A fitted model's guesses for possibly hypothetical materials (not calculations).

We ran ML-G0W0 with spin-orbit coupling on CaMnSe2 (R-3m) and found that its estimated bandgap energy is 2.95 eV.